| Compound | Theory | Density (d) [g/cm^3] |
|---|---|---|
| glassy Se26Si26Te48 | an ML model of a learned potential | 4.07 |
| amorphous Ge21Sb18Ga22Te30Se9 | an ML model of a learned potential | 5.29 |